formula  space group  theory  excess of the smallest direct bandgap over the fundamental bandgap at the DD-r2SCANH level [eV]
Sn<sub>3</sub>Ag<sub>4</sub>Cu<sub>2</sub>Ba<sub>3</sub>Te<sub>12</sub>  P3<sub>1</sub>21, #152  ML-DD-r²SCANH with spin-orbit coupling  0.011
Si3As2  P63/mmc  ML-DD-r²SCANH with spin-orbit coupling  0.030
V<sub>3</sub>NbCs<sub>4</sub>O<sub>12</sub>  Pnnm, #58  ML-DD-r²SCANH with spin-orbit coupling  0.012
LiSr3InN2Se2  P2/m  ML-DD-r²SCANH with spin-orbit coupling  0.004
ScSbS<sub>3</sub>  Pnma, #62  ML-DD-r²SCANH with spin-orbit coupling  0.064
CsMgPO4  Pna21  ML-DD-r²SCANH  0.000
AgMg2AlS4  Pmn21  ML-DD-r²SCANH with spin-orbit coupling  0.027
CoF3  Cmcm  ML-DD-r²SCANH  0.016
YCeTl<sub>2</sub>S<sub>4</sub>  P2/m, #10  ML-DD-r²SCANH with spin-orbit coupling  0.085
CaSr<sub>2</sub>TeO<sub>6</sub>  P2<sub>1</sub>/c, #14  ML-DD-r²SCANH with spin-orbit coupling  0.145
YLiRbCl<sub>5</sub>  C2/c, #15  ML-DD-r²SCANH with spin-orbit coupling  0.031
ScSbO<sub>4</sub>  P2<sub>1</sub>/c, #14  ML-DD-r²SCANH with spin-orbit coupling  0.000